# Output of a DFT surrogate for known or invented materials (not simulated directly)

compound	method	remark	formation energy per atom [eV per atom]
silicon magnesium titanium oxynitride glass (Si0.76Mg0.2Ti0.04O1.096N0.47)	ML-r2SCAN	a learned potential made the glass	-2.30